Task: estimate the ML-r2SCAN+rVV10 with HSE06 band edges result for 1L WSSe (Se side down)/RuAl(110) (remark: this method failed a lab check).
Answer: n-type Schottky barrier height 1.00 eV